# Approximate values from a learned model

According to ML-r²SCAN with HSE06 band edges, Hf on Dy's site in RbDyO2 [R-3m] (in the growth that favours it most) (remark: further charges may be stable) has a midgap formation energy of -0.72 eV.
According to ML-r²SCAN with HSE06 band edges, O vacancy in MoO3 [P-1] (in the growth that favours it most) (remark: further charges may be stable) has a midgap formation energy of -0.76 eV.
According to an ML model of the study of a defect (r²SCAN+rVV10, against HSE06's band edges, with one trapped carrier's self-interaction removed), F on O's site in As2O3 [Pccn] (remark: further charges may be stable) has a defect formation enthalpy at mid-gap EF under the growth conditions most favourable to the defect of 0.79 eV.
According to ML-r²SCAN with HSE06 band edges, antisite gallium on the sulfur sublattice in tetragonal LiGaS2 [I-42d, tetragonal] (at the allowed chemical potentials that minimize its formation energy) (remark: further charges may be stable) has a midgap formation energy of 2.79 eV.
At the ML-r²SCAN with HSE06 band edges level, a lithium vacancy in orthorhombic LiBaSbS3 [Pbam, orthorhombic] (at the allowed chemical potentials that minimize its formation energy) (remark: further charges may be stable) shows a midgap formation energy of 0.40 eV.
According to an ML model of the study of a defect (r²SCAN, against HSE06's band edges, with one trapped carrier's self-interaction removed), substitutional hafnium on the tantalum site in orthorhombic BaTa6O16 [Amm2, orthorhombic] (remark: further charges may be stable) has a defect formation enthalpy at mid-gap EF under the growth conditions most favourable to the defect of 0.03 eV.
At the ML-r²SCAN with HSE06 band edges level, an oxygen vacancy in monoclinic NaInW2O8 [C2/c, monoclinic] (at the allowed chemical potentials that minimize its formation energy) (remark: further charges may be stable) shows a midgap formation energy of 0.34 eV.
According to ML-r²SCAN with HSE06 band edges, interstitial In in In2Ga4Ru3O15 [Pma2] (in the growth that favours it most) (remark: further charges may be stable) has a midgap formation energy of 3.50 eV.
According to ML-r²SCAN with HSE06 band edges, substitutional selenium on the phosphorus site in monoclinic PdP2 [C2/c, monoclinic] (at the allowed chemical potentials that minimize its formation energy) (remark: further charges may be stable) has a midgap formation energy of 0.56 eV.
According to ML-r²SCAN with HSE06 band edges, Bi on As's site in IrAs3 [Im-3] (in the growth that favours it most) (remark: further charges may be stable) has a midgap formation energy of 0.77 eV.
At the ML-r²SCAN with HSE06 band edges level, substitutional iron on the zinc site in tetragonal Zn3BeS4 [I-42m, tetragonal] (at the allowed chemical potentials that minimize its formation energy) (remark: further charges may be stable) shows a midgap formation energy of 0.29 eV.
According to ML-r²SCAN with HSE06 band edges, substitutional arsenic on the silicon site in clinobarylite (BaBe2Si2O7) (at the allowed chemical potentials that minimize its formation energy) (remark: further charges may be stable) has a midgap formation energy of 1.40 eV.
At the ML-r²SCAN+rVV10 with HSE06 band edges level, substitutional copper on the magnesium site in orthorhombic Mg4Te3S [Pmn2_1, orthorhombic] (at the allowed chemical potentials that minimize its formation energy) (remark: further charges may be stable) shows a midgap formation energy of 0.47 eV.
According to an ML model of the study of a defect (r²SCAN, against HSE06's band edges), substitutional indium on the gallium site in tetragonal CuZn2GaTe4 [I-42m, tetragonal] (remark: further charges may be stable) has a defect formation enthalpy at mid-gap EF under the growth conditions most favourable to the defect of 0.07 eV.
According to ML-r²SCAN+rVV10 with HSE06 band edges, antisite oxygen on the tellurium sublattice in tetragonal Sr2OTe [P4/nmm, tetragonal] (at the allowed chemical potentials that minimize its formation energy) (remark: further charges may be stable) has a midgap formation energy of 1.70 eV.
At the ML model of the study of a defect (r²SCAN, against HSE06's band edges) level, interstitial tellurium in tetragonal Sc2B3N5 [P-42m, tetragonal] (remark: further charges may be stable) shows a defect formation enthalpy at mid-gap EF under the growth conditions most favourable to the defect of 7.65 eV.
At the ML-r²SCAN+rVV10 with HSE06 band edges level, substitutional magnesium on the indium site in cubic In3AlSb4 [P-43m, cubic] (at the allowed chemical potentials that minimize its formation energy) (remark: further charges may be stable) shows a midgap formation energy of 0.28 eV.
At the ML-r²SCAN with HSE06 band edges level, F on O's site in Mg2Nb2O7 [C2/m] (in the growth that favours it most) (remark: further charges may be stable) shows a midgap formation energy of -0.44 eV.
According to ML-r²SCAN with HSE06 band edges, substitutional chlorine on the oxygen site in trigonal Y2O3 [P-3m1, trigonal] (at the allowed chemical potentials that minimize its formation energy) (remark: further charges may be stable) has a midgap formation energy of 0.10 eV.
At the ML model of the study of a defect (r²SCAN+rVV10, against HSE06's band edges, with one trapped carrier's self-interaction removed) level, substitutional gallium on the germanium site in orthorhombic GeSeCl2 [Pnna, orthorhombic] (remark: further charges may be stable) shows a defect formation enthalpy at mid-gap EF under the growth conditions most favourable to the defect of 0.51 eV.
At the ML-r²SCAN with HSE06 band edges level, substitutional bromine on the sulfur site in arsenopyrite FeAsS (at the allowed chemical potentials that minimize its formation energy) (remark: further charges may be stable) shows a midgap formation energy of 2.22 eV.
According to ML-r²SCAN with HSE06 band edges, Ca on Ba's site in Ba3CaGe2 [Ibam] (in the growth that favours it most) (remark: further charges may be stable) has a midgap formation energy of 0.03 eV.
At the ML-r²SCAN with HSE06 band edges level, N on O's site in Bi7Ta3O18 [P1] (in the growth that favours it most) (remark: further charges may be stable) shows a midgap formation energy of 2.66 eV.
According to ML-r²SCAN with HSE06 band edges, substitutional cerium on the calcium site in monoclinic Ca2Ta2O7 [C2/m, monoclinic] (at the allowed chemical potentials that minimize its formation energy) (remark: further charges may be stable) has a midgap formation energy of -0.65 eV.
At the ML-r²SCAN+rVV10 with HSE06 band edges level, substitutional selenium on the antimony site in orthorhombic InSb7Te12 [Pmmn, orthorhombic] (at the allowed chemical potentials that minimize its formation energy) (remark: further charges may be stable) shows a midgap formation energy of 0.92 eV.
At the ML-r²SCAN+rVV10 with HSE06 band edges level, antisite selenium on the tellurium sublattice in monoclinic Ag2Al2TeSe3 [C2, monoclinic] (at the allowed chemical potentials that minimize its formation energy) (remark: further charges may be stable) shows a midgap formation energy of -0.02 eV.
At the ML-r²SCAN with HSE06 band edges level, substitutional magnesium on the calcium site in cubic Ca6V6Te2O25 [Fd-3m, cubic] (at the allowed chemical potentials that minimize its formation energy) (remark: further charges may be stable) shows a midgap formation energy of 0.51 eV.
At the ML model of the study of a defect (r²SCAN, against HSE06's band edges, with one trapped carrier's self-interaction removed) level, Li on Be's site in BeO [R3m] (remark: further charges may be stable) shows a defect formation enthalpy at mid-gap EF under the growth conditions most favourable to the defect of -1.18 eV.
According to an ML model of the study of a defect (r²SCAN, against HSE06's band edges), substitutional nickel on the gallium site in monoclinic Ag2Ga2SeS3 [C2, monoclinic] (remark: further charges may be stable) has a defect formation enthalpy at mid-gap EF under the growth conditions most favourable to the defect of 0.68 eV.
At the ML-r²SCAN with HSE06 band edges level, a fluorine vacancy in orthorhombic Ba3GaF9 [Pnma, orthorhombic] (at the allowed chemical potentials that minimize its formation energy) (remark: further charges may be stable) shows a midgap formation energy of -0.16 eV.
At the ML model of the study of a defect (r²SCAN+rVV10, against HSE06's band edges) level, interstitial Ag in Ag2CdSnSe3S [Cm] (remark: further charges may be stable) shows a defect formation enthalpy at mid-gap EF under the growth conditions most favourable to the defect of 0.54 eV.
According to an ML model of the study of a defect (r²SCAN, against HSE06's band edges, with one trapped carrier's self-interaction removed), substitutional aluminum on the zinc site in tetragonal Zn2GaPN4 [I-4, tetragonal] (remark: further charges may be stable) has a defect formation enthalpy at mid-gap EF under the growth conditions most favourable to the defect of 0.12 eV.